Estimated by a model fitted to DFT

Q: What does ML-predicted r2SCAN+rVV10 give for a CoPt(001)/Gd₂BiO₂(001) stack?
A: The ideal work of separation is 3.74 J/m².

Task: estimate the ML-predicted r2SCAN+rVV10 result for a TbTe(100)/RuTe₂(100) stack (remark: this method failed a lab check: work of separation).
Answer: ideal work of separation 1.16 J/m²